## SbO(PO4) (Pnma)
ML-r2SCAN results
high-frequency relative permittivity: 2.94

## AgGa2VO6 (silver gallium vanadium oxide) (Aem2)
ML-r²SCANh results
estimated band gap: 3.40 eV

## CaGdTiFeO6 (P-1), (001) surface
ML-r2SCAN results
E_surf: 1.24 J m-2

## La2SnTa2O6 (lanthanum tin tantalum oxide) (C2/m)
ML-r²SCAN+rVV10 results
estimated band gap: 0.00 eV

## intermetallic YMnAl3 (Pnma)
ML-r2SCAN results
ω_p: 2.44 eV

## Al2O3–Nb3Hf interface
ML-r2SCAN results
remark: a learned potential made the glass
unrelaxed work of separation: 3.20 J m-2

## Si0.09375Ge0.90625/Si0.6875Ge0.3125 on Si0.125Ge0.875(001)
ML-HSE06 with spin–orbit coupling results
remark: this method failed a lab check
VBM of Si0.09375Ge0.90625 relative to Si0.6875Ge0.3125: 0.35 eV

## intermetallic Ag2Au3Zn2 (C2/m)
ML-r2SCAN results
heat of formation: -0.11 eV per atom